Machine-learning estimates, not calculations

With estimated r2SCAN+rVV10, we obtain for Fe$_{2}$O$_{3}$(0001) on a Bi$_{2}$Te$_{3}$(0001) substrate a work of separation W$_{sep}$ of 0.43 J/m2.

Calculations on Hf$_{3}$Te$_{2}$(001) on a Mo$_{2}$N(101) substrate with estimated r2SCAN+rVV10 yield a work of separation W$_{sep}$ of 1.76 J/m2.

With estimated r2SCAN+rVV10, we obtain for cubic HfO$_{2}$(111) on a K$_{3}$Bi(0001) substrate a work of separation W$_{sep}$ of 0.57 J/m2.

Calculations on Cr$_{2}$AlC(0001) on a cubic CdS(110) substrate with estimated r2SCAN+rVV10 (remark: this method failed a lab check: work of separation) yield a work of separation W$_{sep}$ of 2.44 J/m2.

Calculations on Co$_{2}$FeSi(110) on an YPt$_{2}$(110) substrate with estimated r2SCAN+rVV10 yield a work of separation W$_{sep}$ of 3.48 J/m2.

With estimated r2SCAN+rVV10, we obtain for HoTl(100) on a ZnP$_{2}$(001) substrate (remark: this method failed a lab check: work of separation) a work of separation W$_{sep}$ of 2.18 J/m2.

With estimated r2SCAN+rVV10, we obtain for HfB$_{12}$(100) on a KI(100) substrate (remark: this method failed a lab check: work of separation) a work of separation W$_{sep}$ of 0.54 J/m2.

Calculations on P63/mmc BaAgP(10-12) on I-4 InPS4(100) with estimated r2SCAN+rVV10 yield a work of separation W$_{sep}$ of 0.9 J/m2.

With estimated r2SCAN+rVV10, we obtain for Ti$_{9}$Se$_{2}$(010) on an YSb(100) substrate a work of separation W$_{sep}$ of 1.35 J/m2.

Calculations on ScSi(010) on an AlSb(110) substrate with estimated r2SCAN+rVV10 (remark: this method failed a lab check: work of separation) yield a work of separation W$_{sep}$ of 1.16 J/m2.

With estimated r2SCAN+rVV10, we obtain for CaZn$_{2}$As$_{2}$(0001) on a MgCl$_{2}$(0001) substrate a work of separation W$_{sep}$ of 0.2 J/m2.

With estimated r2SCAN+rVV10, we obtain for Mo(110) deposited on OsB$_{2}$(210) (remark: this method has passed no lab check, and failed one on pairs that react) a work of separation W$_{sep}$ of 4.55 J/m2.